Machine-learned estimates follow: all values approximate what the named method would give, and none is a calculation or measurement. Some random noise has been added.

Estimated HSE06 predicts the pair binding strength (energy by which the neutral pair lies below its separate neutral constituents) for the first-neighbour pair formed by a single Pt interstitial and the Sb_O substitutional defect in Al2O3 (R-3c) to be 6.5 eV.
Checked the estimated HSE06 neutral binding energy (referenced to the two isolated neutral defects, positive if pairing is favoured) for the nearest-neighbour pair of the Mn-on-Hf substitution and one P atom in place of a host O atom in Hf0.5Zr0.5O2 in hafnia's polar orthorhombic form, with Hf and Zr in alternate (001) planes and got 3.89 eV.
Estimated r2SCAN best-site segregation energy (interface minus semiconductor interior) for the H_i defect at the interface between Nb3In and Si(111) (remark: an idealized interface): -1.32 eV.
For an overlayer of Pd(111) on tugarinovite-type MoO2(-101) with 0.23 ML of Cr at the buried interface (remark: this method has passed no lab check, and failed one on pairs that react), the work of separation after relaxation expected from estimated r2SCAN+rVV10 is 2.2 J/m².
Method: estimated r2SCAN; property: dopant segregation energy (best interface site relative to the semiconductor interior, negative if the interface is preferred); structure: Be substituting for Ge at the buried interface of MoSi2-covered Ge(111) (remark: an idealized interface); value: about -0.6 eV.
This section concerns an interface between RuZn3 and Si(001) containing interstitial Na (remark: an idealized interface), whose segregation energy (energy change on moving the dopant from inside the semiconductor to its most stable interface site) in estimated r2SCAN is about -2.41 eV.
For the interface between AgMg(110) and α-MoB-type MoB(112) containing 5.2e14 atoms/cm² of H (remark: not checked against measurements), the work of separation (relaxed separated slabs minus the joined interface, per unit area, with the impurity on its preferred side) at the estimated r2SCAN level of theory is 1.8 J/m2.
Checked the estimated r2SCAN energy of segregation (dopant at the optimal interface site minus dopant in the semiconductor) for substitutional Sn on the Si site located at the Si(001)/Cu2As boundary (remark: an idealized interface) and got about -0.3 eV.
